crystal; symmetry; case; functional; remark; result
Mg3Al on a-SiO2; -; -; ML-r²SCAN; a learned potential made the glass; unrelaxed W_ad 1.1 J/m²
Na2GeP2; Ibam; (121) surface, from the bulk band edges; ML-HSE06; -; ionization potential (IP) 3.9 eV
BeBiS3; Pnma, #62; -; ML-r2SCAN and r2SCAN+rVV10; -; static relative permittivity 24
amorphous SiO2/HfO2 with an oxide layer of 50% B and 50% Ti; -; -; ML-r²SCAN; "a learned potential made the glass; this method failed a lab check; the HfO2 is largely crystalline"; threshold voltage shift -0.11 V
Nb2ZnNaN4; Pmma, #51; (100) surface; ML-r²SCAN; -; workfunction 3.0 eV
PtAl2 on c-BN(110); -; -; ML-r²SCAN; -; interfacial energy σ 3.5 J/m²
F in the Ag matrix (T = 650 K); -; -; ML-r²SCAN; -; free energy of solute segregation to grain boundaries -0.6 eV
Pd2SrS5; Cmce, #64; (001) surface; ML-r²SCAN; -; ionization potential (IP) 3.8 eV
Ac3Mn5Tl10C2O30; P1; (2-11) surface; ML-RPBE; -; RPBE adsorption energy of CO -0.4 eV
Sc2Si2O7; R3; -; ML-r²SCAN; -; average LTC at 300 K excluding isotope scattering, from r2SCAN Boltzmann transport calculations 8 W/mK
Sc3GdO6; P63/m, #176; -; ML-r²SCAN; without LO-TO splitting; highest-frequency Γ mode without LO–TO splitting 696 cm-1
monolayer phosphorene on Ru(0001); -; -; ML-r2SCAN+rVV10 with HSE06 band edges; this method failed a lab check; electron injection barrier 0.5 eV